interface of In0.8125Al0.1875As0.875Sb0.125 with Al0.625Ga0.375As0.625Sb0.375, (001) orientation, at the in-plane lattice constant of InP by ML-HSE06 + SOC (remark: this method failed a lab check) → valence band step from Al0.625Ga0.375As0.625Sb0.375 to In0.8125Al0.1875As0.875Sb0.125 0.10 eV
interface of In0.8125Ga0.1875As with Al0.6875Ga0.3125Sb, (001) orientation, at the in-plane lattice constant of GaSb by ML-HSE06 + SOC (remark: this method failed a lab check) → valence band step from Al0.6875Ga0.3125Sb to In0.8125Ga0.1875As -0.25 eV
interface of GaAs with Al0.375Ga0.625As0.75Sb0.25, (110) orientation, at the in-plane lattice constant of InAs by ML-HSE06 + SOC (remark: this method failed a lab check) → valence band step from Al0.375Ga0.625As0.75Sb0.25 to GaAs 0.05 eV
interface of Al0.5625Ga0.4375N with Mg0.125Cd0.1875Zn0.6875O, (10−10) orientation, at the in-plane lattice constant of ZnO by ML-HSE06 + SOC (remark: this method failed a lab check) → valence band step from Mg0.125Cd0.1875Zn0.6875O to Al0.5625Ga0.4375N -0.23 eV
interface of Zn0.1875Cd0.8125Se with In0.625Al0.375As, (001) orientation, at the in-plane lattice constant of InP by ML-HSE06 + SOC (remark: this method failed a lab check) → valence band step from In0.625Al0.375As to Zn0.1875Cd0.8125Se -0.62 eV
interface of GaAs0.375Sb0.625 with In0.375Ga0.625As0.9375P0.0625, (110) orientation, at the in-plane lattice constant of InP by ML-HSE06 + SOC (remark: this method failed a lab check) → valence band step from In0.375Ga0.625As0.9375P0.0625 to GaAs0.375Sb0.625 0.50 eV
Zn0.5625Cd0.4375Se0.375Te0.625/GaAs on InAs(001) by ML-HSE06 + SOC (remark: this method failed a lab check) → valence band step from GaAs to Zn0.5625Cd0.4375Se0.375Te0.625 -0.55 eV
interface of Si0.9375Ge0.0625 with Si, (001) orientation, at the in-plane lattice constant of Si0.09375Ge0.90625 by ML-HSE06 + SOC (remark: this method failed a lab check) → valence band step from Si to Si0.9375Ge0.0625 0.03 eV
In0.5Al0.5As/AlAs0.375Sb0.625 on Zn0.25Cd0.75Se(001) by ML-HSE06 + SOC (remark: this method failed a lab check) → valence band step from AlAs0.375Sb0.625 to In0.5Al0.5As -0.32 eV
interface of Hg0.25Mg0.75S with GaP0.1875Sb0.8125, (001) orientation, at the in-plane lattice constant of GaAs by ML-HSE06 + SOC (remark: this method failed a lab check) → valence band step from GaP0.1875Sb0.8125 to Hg0.25Mg0.75S -2.45 eV
AlAs0.5625P0.4375/Al0.1875Ga0.8125As0.8125Sb0.1875 on In0.82Al0.18As(001) by ML-HSE06 + SOC (remark: this method failed a lab check) → valence band step from Al0.1875Ga0.8125As0.8125Sb0.1875 to AlAs0.5625P0.4375 -0.62 eV
interface of GaAs with Al0.6875Ga0.3125As0.5625P0.4375, (001) orientation, at the in-plane lattice constant of InP by ML-HSE06 + SOC (remark: this method failed a lab check) → valence band step from Al0.6875Ga0.3125As0.5625P0.4375 to GaAs 0.47 eV